Surrogate-model predictions

[surrogate HSE06] wurtzite AlN (space group P63mc), O on N's site next to interstitial O: complex binding energy (neutral defects, isolated defects minus complex) = 3.3 eV
[surrogate HSE06] zincblende zinc monoselenide, interstitial ruthenium (Ru_i) diffusion, +4 charge state: migration barrier = 1.47 eV
[surrogate HSE06] zincblende indium monophosphide, strontium-on-indium substitution paired with a vanadium interstitial defect (remark: shallow levels aren't counted): (+2/+1) thermodynamic transition level above the valence band edge = 0.69 eV
[ML-predicted r2SCAN] BeO (space group P63mc), F migration by the vacancy mechanism, wurtzite, on O's site, paired with a vacancy of O, charge +3: migration barrier = 1.87 eV